Learned estimates of DFT results for real and hypothetical materials:

formula, symmetry, system, theory, remark, result
KZnCrCl6, "P-31c, No. 163", -, ML-r²SCAN+U, -, me* 19.6 m₀
interface of AlAs0.875P0.125 with Ge (substrate: InAs(001)), -, -, ML-HSE06 with spin–orbit coupling, this method failed a lab check, valence-band offset (first layer minus the second layer) -1.03 eV
La2Pd4SiSb3, "P-4m2, No. 115", -, ML-r2SCAN, -, E_f -0.93 eV atom⁻¹
ordered MgTe0.8Se0.2, "P3m1, No. 156", -, ML-r²SCAN and r²SCAN+rVV10, -, static εr 7.2
MgSiY, P-62m, -, ML-r²SCAN+rVV10, -, E_f -0.59 eV atom⁻¹
amorphous Si36Ga10Te44Se10, -, -, ML-HSE06, a learned potential made the glass, estimated bandgap energy with band tails omitted 1.87 eV
Pm-3m BaZrO3(110) on P42/mnm GeO2(100), -, -, ML-r²SCAN+rVV10 with HSE06 band edges, -, valence-band offset (film minus the substrate) 0.32 eV
I4/mcm CsN3(110) covered by R-3 CaPdF6(01-12), -, -, ML-r²SCAN+rVV10, this method failed a lab check, work of separation 0.29 J/m2
Co, "P63/mmc, No. 194", dilute solid solution of manganese, ML-r2SCAN, -, heat of solution with respect to the pure elemental solute 0.21 eV
Ge5W8O22, "P63/m, No. 176", "Cl atom occupying an O lattice site (Cl_O), at the chemical potential limit most favorable to the defect", ML-r²SCAN with HSE06 band edges, further charges may be stable, formation energy with the Fermi level at midgap 1.01 eV
Sr2GaSbO, "P21/m, No. 11", -, ML-HSE06, -, optical permittivity ε_opt 8.5
Pt3Sn7O20, P-4m2, -, ML-r2SCAN, -, electronic contribution to the dielectric constant from r2SCAN 5.06